Cu2GdClF8 in Amm2 by ML-r²SCAN (remark: without LO-TO splitting) -> highest zone-center phonon frequency 589 cm-1